Neural-network predictions.

We ran ML-r²SCAN+U on MgMnSnF6 [P312, No. 149] and found that its ΔE to next VB (same spin) is 0.556 eV.